Neural-network predictions for materials that may not exist (not simulated directly).

Crystal; Space group; Functional; Result
GeHo2O4Se; Pbcm; ML-DFT-HSE06; electronic permittivity 4.78
MgSe3O8; P-421m; ML-DFT-HSE06; electronic permittivity 3.08
Ge4Hf4S9Te3; Pmn21; ML-HSE06, on the structure from r²SCAN+rVV10; electronic permittivity in HSE06 10.8
GaS3Y; P21/m; ML-DFT-r2SCAN; electronic permittivity by r2SCAN 5.14
Fe9Li7O17; P1; ML-DFT-r2SCAN; electronic permittivity by r2SCAN 5.24
Al2B3O12Sc3; Ia-3d; ML-DFT-r2SCAN; electronic permittivity 3.76
Mg4SSb2; I-42d; ML-r²SCAN and r²SCAN+rVV10; electronic permittivity 8.5
Ba5I6Se2; C2/m; ML-DFT-HSE06; electronic permittivity 3.61
Ba3KNa5O6; Cm; ML-DFT-r2SCAN; electronic permittivity by r2SCAN 3.42
Mo2P4O15; Fd-3; ML-r²SCAN+U and HSE06; electronic permittivity 3.03
Sr5CaAl2O8F2; Fmm2; ML-DFT-r2SCAN; electronic permittivity 3.17
LuSbO4; I41/a; ML-DFT-r2SCAN; electronic permittivity 4.13
LaAlF6; R-3; ML-r²SCAN and HSE06; electronic permittivity 2.11
CdHgS2; Cm; ML-r²SCAN and r²SCAN+rVV10; electronic permittivity 7.37
Mg3AlBi2I3O18; P212121; ML-DFT-r2SCAN; electronic permittivity by r2SCAN 3.96
Li4NiO7Si2; Cc; ML-HSE06, on the structure from r²SCAN+U; electronic permittivity 2.64